A fitted model's guesses for possibly hypothetical materials.

[ML-r²SCAN] Ca6 In1 Pd2 [P4₂/mnm]: bulk elastic modulus = 34.7 GPa
[ML-r²SCAN] Pt3 Y1 [R-3m]: bulk elastic modulus = 190 GPa
[ML-r²SCAN] Th3P2N2 [R-3m]: bulk elastic modulus = 117 GPa
[ML-r²SCAN] TaWBN [Pmm2]: bulk elastic modulus = 354 GPa